Surrogate-model predictions

crystal, theory, remark, work of separation [J/m²]
monoclinic Sr₂Ru₃O₁₀(10-1) on an orthorhombic Ca₃Ti₂O₇(100) substrate, estimated r2SCAN+rVV10, this method failed a lab check: work of separation, 1
Y(0001) on PtCoO2(01−12) (delafossite structure), estimated r2SCAN+rVV10, "this method has passed no lab check, and failed one on pairs that react", 4.1
orthorhombic Ni₂Si(001) on a tetragonal SnO₂(101) substrate, estimated r2SCAN+rVV10, this method failed a lab check: work of separation, 2.4
P63/mcm Hf5Ge3(0001) on R-3m CdCl2(0001), estimated r2SCAN+rVV10, this method failed a lab check: work of separation, 0.9